## Cr1 O8 Pb1 S2 (space group P-3)
ML-r2SCAN+U results
estimated E_g^dir: 2.5 eV

## ordered SrTe0.75S0.25 (space group Pmmm)
ML-r2SCAN+rVV10 results
estimated E_g^dir: 2.1 eV

## Ba1 O8 Sr1 Y4 (space group P1)
ML-r²SCAN results
estimated E_g^dir: 4.1 eV

## Ba2 Cu1 Ge2 O7 (space group P-421m)
ML-r²SCAN results
estimated E_g^dir: 1.2 eV

## Na3 Se4 (space group Pm)
ML-r2SCAN+rVV10 results
estimated E_g^dir: 0.9 eV

## Na1 Nb3 O10 Sr2 (space group P4/mmm)
ML-r²SCAN results
estimated E_g^dir: 2.3 eV

## Ag1 Ba2 H4 Lu1 O2 (space group P4/mmm)
ML-r²SCAN results
estimated E_g^dir: 2.3 eV

## Be2 O43 Sr17 V12 (space group C2/m)
ML-r2SCAN+U results
estimated E_g^dir: 0.5 eV

## Ca1 Ge1 In2 O6 (space group C2/c)
ML-r²SCAN results
estimated E_g^dir: 2.3 eV

## Br4 Cs2 Sr1 (space group I4/mmm)
ML-HSE06 results
estimated E_g^dir: 5.5 eV

## Au1 B1 O4 Zn2 (space group I-42m)
ML-HSE06 results
estimated E_g^dir: 1.9 eV

## Ba1 Cs1 Te3 Y1 (space group P21/m)
ML-HSE06 results
estimated E_g^dir: 2.1 eV

## Li5TlCo2C2V6O24 (space group C2)
ML-HSE06 results
estimated E_g^dir: 3.3 eV

## Al4 As32 Ga7 In21 (space group P21/c)
ML-HSE06 results
estimated E_g^dir: 0.8 eV

## NaAgPuCl6 (space group P-31c)
ML-HSE06 results
estimated E_g^dir: 1.9 eV

## Cs2 Cu9 Fe6 O22 Sb3 (space group Cm)
ML-HSE06 results
estimated E_g^dir: 2.2 eV

## Ba4 P2 Pd1 (space group I-42d)
ML-r2SCAN+rVV10 results
estimated E_g^dir: 0.9 eV

## Cl1 H3 N1 Tc1 (space group I213)
ML-HSE06 results
estimated E_g^dir: 3.0 eV

## Co2 O7 Sn1 Ti2 (space group Pnma)
ML-HSE06 results
estimated E_g^dir: 2.8 eV

## Cu1 O6 Ra2 Te1 (space group I4/mmm)
ML-r²SCAN results
estimated E_g^dir: 1.0 eV

## MoO2(TeO3) (space group P21/c)
ML-HSE06 results
estimated E_g^dir: 3.7 eV

## ordered MgTe0.6Se0.4 (space group Im-3m)
ML-HSE06 results
estimated E_g^dir: 2.1 eV

## AlV3O9 (space group C2/c)
ML-HSE06 results
estimated E_g^dir: 3.9 eV

## Mn1 Nd1 S3 Tl1 (space group Cmcm)
ML-HSE06 results
remark: 4f levels left out
estimated E_g^dir: 2.8 eV